Predictions of a model fitted to DFT (not calculations):

MnCr7CuNi16Rh7 (Pm) by ML-r2SCAN meta-GGA → ε2 at 633 nm 33
Ti10RhSnSb4 (I422) by ML-r2SCAN meta-GGA → ε2 at 633 nm 15
Na12ErCo3H21 (sodium erbium cobalt hydride) (Pnma, #62) by ML-r2SCAN meta-GGA → ε2 at 633 nm 2
CaRh2Ge2 (calcium rhodium germanide) (P4/nmm, #129) by ML-r2SCAN meta-GGA → ε2 at 633 nm 13
Sr4IrAg2 intermetallic (C2/m, #12) by ML-r2SCAN meta-GGA → ε2 at 633 nm 13
MnIn4SnS8 (manganese indium tin sulfide) (R3m, #160) by ML-r2SCAN meta-GGA → ε2 at 633 nm 2
Mo2Sn4Pt3 intermetallic (P-1, #2) by ML-r2SCAN meta-GGA → ε2 at 633 nm 22
HfPt6In intermetallic (P4/mmm, #123) by ML-r2SCAN meta-GGA → ε2 at 633 nm 35
MnFeGa intermetallic (P4/mmm, #123) by ML-r2SCAN meta-GGA → ε2 at 633 nm 18
ZnMgZr2 intermetallic (P4mm, #99) by ML-r2SCAN meta-GGA → ε2 at 633 nm 25
NbV4W3 intermetallic (Pmmm, #47) by ML-r2SCAN meta-GGA → ε2 at 633 nm 26
LaHfMnV intermetallic (Pmmm, #47) by ML-r2SCAN meta-GGA → ε2 at 633 nm 22
Ba3PtMn2 intermetallic (P2/m, #10) by ML-r2SCAN meta-GGA → ε2 at 633 nm 11
Cr4TiAl (P4/mmm) by ML-r2SCAN meta-GGA → ε2 at 633 nm 26
CaZnCu6Ag17 (P-62c) by ML-r2SCAN meta-GGA → ε2 at 633 nm 5
TmAuRh intermetallic (P-62m, #189) by ML-r2SCAN meta-GGA → ε2 at 633 nm 21